Machine-learning estimates for real and hypothetical materials (not simulated directly)

Formula, Theory, Interfacial energy γ [J/m^2]
Ho/ZnO(000-1) stack, ML-r²SCAN, -7.10
TaV2 on In2AsP(001), ML-r²SCAN, -0.18
Lu/N-terminated diamond(100) stack, ML-r²SCAN, -0.20
NiGe/α-Ga2O3(0001) stack, ML-r²SCAN, 1.53
Pt3Ga/CdS(000-1) stack, ML-r²SCAN, 0.87
CuAl/4H-SiC(000-1) stack, ML-r²SCAN, 1.97
Hf2Ga on Cd2SeTe(001), ML-r²SCAN, -0.03
CaAg/InGaP2(001) stack, ML-r²SCAN, -1.17
MgY on F-terminated diamond(001), ML-r²SCAN, -3.20
HfC/AlP(001) stack, ML-r²SCAN, 1.06
"ScAl3/Si(111) stack, with segregated Mo", ML-r²SCAN, 0.74
Zr3Si2 on diamond(001), ML-r²SCAN, 3.67
CaSi/AlN(0001) stack, ML-r²SCAN, 1.66
HfGe2 on ZnO(000-1), ML-r²SCAN, -3.02
Re/BP(110) stack, ML-r²SCAN, 1.91
ZrRu2/AlSb(001) stack, ML-r²SCAN, 0.47
V3Pd/InGaAs2(001) stack, ML-r²SCAN, 0.51
La/CdTe(110) stack, ML-r²SCAN, -3.32
V3Ir on Si(001), ML-r²SCAN, 0.93
HfOs/ZnO(000-1) stack, ML-r²SCAN, -1.53
Ti4P3 on Ga2AsP(001), ML-r²SCAN, 0.88
LaS/ZnS(001) stack, ML-r²SCAN, -0.45
ZrRh3/diamond(100) stack, ML-r²SCAN, 3.87
Mo3Os/GaN(0001) stack, ML-r²SCAN, 1.92
NbSi2/H-terminated diamond(110) stack, ML-r²SCAN, 1.24
Ti5Te4/AlGaN2(000-1) stack, ML-r²SCAN, 0.22
Zn/InGaAs2(001) stack, ML-r²SCAN, 0.53
TiN/InAlAs2(001) stack, ML-r²SCAN, 1.63
ZrCu5/CdSe(0001) stack, ML-r²SCAN, 0.04
ZrZn2 on 4H-SiC(000-1), ML-r²SCAN, 1.02
VIr/GaAs(100) stack, ML-r²SCAN, 1.23
PdSb/BP(001) stack, ML-r²SCAN, 0.95